Rough figures, taken from calculations and perturbed at random.

For the Cl(O)–V(O) pair in monoclinic zirconium dioxide (P21/c, No. 14), we find the approximate PBE0 binding energy (positive if they attract) (Cl_O(-1) + v_O(-1) → Cl_O–v_O(-2)) to be about 0.27 eV.
When the Ge(In)–Ti(In) pair in cubic indium(III) oxide is treated with approximate HSE06, the binding energy (positive if they attract) (Fermi level at mid-gap) is about -0.55 eV.
Our approximate r²SCAN (Ansatz, on a learned potential's structure, grain ang: 15, mesh ang: 32, relaxed ang: 11) estimate of the segregation energy per defect for the Rh Σ11(332) GB (form II) with C_i (site 1) + H_i (site 2) + S_Rh (loose site) + C_Rh (tight site) is 0.3 eV.
For S for Si in plane 1 (site 1, with 3 Ti, 2 Ge and 1 Si as neighbours) at a contact of amorphous Ti0.50(Si,Ge)0.50 on Si0.5Ge0.5, sample 2, the approximate r²SCAN (VASP, relaxed) segregation energy from the bulk is -2.5 eV.
In this work, the transition level above valence band (0/-1) for the Au(Si)–Na(i) pair in silicon at the approximate HSE06 level is about 0.89 eV.
[approximate r²SCAN+rVV10 with HSE06 band edges] The hole barrier from the lower sheet into the upper for In2Se3-tet on SnSe (remark: this method failed a lab check: barrier for holes) is about 0.5 eV.
The entry for C on Al's site next to Cl on O's site in α-Al2O3 (R-3c) (remark: C_Al–Cl_O can rearrange into a lower defect) records the approximate HSE06 transition level below conduction band (+2/+1) as about 4.52 eV.
Using approximate r2SCAN, we find that the migration barrier (in all three dimensions) for interstitial Si (Si(i)) diffusion in gallium antimonide (q = +2) is about 1.20 eV.
For the hexagonal CuAlO2(10-10)/tetragonal AlInAs2(001) [zincblende (100)] heterojunction, approximate r²SCAN+rVV10 with HSE06 band edges gives the valence offset (film less substrate) as about -1.5 eV.
Approximate r2SCAN | the Al(Zn)–Al(Zn) pair in monoclinic IGZO (P2/m, No. 10, ordered alloy phase) | lowest energy found relative to the nearest pair (charge +2, 4.68 Å apart) | about -0.09 eV
For the conduction offset (film less substrate) of P21/c La2SiO5(10-1) on P-3m1 Nd2O2Se(01-11) (remark: 4f levels left out), approximate r²SCAN+rVV10 with HSE06 band edges yields 1.34 eV.
In the approximate HSE06 + spin-orbit coupling description of Sn substituting for Si in plane 2 (site 1, 4 Si neighbors) at the a-Pt0.50Si0.50/Si interface, sample 2, the segregation energy from the bulk is about -0.16 eV.
With exchange and correlation described by approximate r²SCAN+rVV10 (VASP, on a learned potential's structure, mesh ang: 32), the segregation energy per defect for a Σ5 twist (100) grain boundary in Cu with S in hole 2 and S in hole 3 and C for its roomy atom and its tight atom taken out is -0.1 eV.
For CrFe on an amorphous Al2O3 substrate (remark: a learned potential made the glass; doubtful), the approximate r²SCAN with HSE06 band edges hole barrier is 4.1 eV.
Next is In_Ge at the a-Ti0.50(Si,Ge)0.50/Si0.5Ge0.5 contact (plane 3, site 4, 2 Ge + 2 Si neighbours, sample 9), where approximate r²SCAN (Ansatz, unrelaxed, spin orbit: False) puts the segregation energy from the bulk at about -0.78 eV.
For the binding energy (positive if they attract) (between neutral defects) of Ga on As's site next to Ga on As's site in zinc-blende GaAs (F-43m), approximate HSE06 yields about 1.0 eV.
Approximate r²SCAN+rVV10 with HSE06 band edges | P63/mmc MnTe(10-10) on I-42d AgAlSe2(110) | valence offset (film less substrate) | about 1.1 eV
The approximate HSE06 (Ansatz, on a learned potential's structure, coarse mesh) segregation energy per defect for a (11-21) Ru GB with S solute in interstitial void 1 is -1.05 eV.
